# Properties predicted by machine learning for known or invented materials (not first-principles results)

compound & space group & functional & atomization energy per atom with SOC [eV per atom] \\
\hline
Co2Mg9Pt & P4/mmm & ML-DFT-r2SCAN & 2.56 \\
Sn₃Pd₁₂Rh & No. 123 & ML-DFT-r2SCAN & 4.33 \\
V₃W₂Ta₃ & No. 71 & ML-DFT-r2SCAN & 6.50 \\
Zr24NiSn7B16 & C2/m & ML-DFT-r2SCAN & 6.21 \\
SnRhPtMg & No. 6 & ML-DFT-r2SCAN & 4.40 \\
RaBaPt & P3m1 & ML-r2SCAN+rVV10 & 3.76 \\
La₄Ba₃N₈ & No. 12 & ML-r2SCAN+rVV10 & 5.13 \\
YSb₅O₁₂ & No. 166 & ML-DFT-r2SCAN & 4.61 \\
SnAlMn₁₄ & No. 123 & ML-DFT-r2SCAN & 3.29 \\
SnPd₄La₂P₃ & No. 115 & ML-DFT-r2SCAN & 4.74 \\
Cu₇Cr₇MnZr₃Mg₇ & No. 107 & ML-DFT-r2SCAN & 3.39 \\
Hf₁₄MgScC₈N₈ & No. 6 & ML-DFT-r2SCAN & 7.38 \\
magnesium dibromide & No. 62 & ML-r2SCAN+rVV10 & 3.17 \\
Hf₃AsN₂ & No. 194 & ML-DFT-r2SCAN & 6.61 \\
Al₈NiHf₂ & No. 123 & ML-DFT-r2SCAN & 4.56 \\
AuCuPdMo & No. 119 & ML-DFT-r2SCAN & 4.28 \\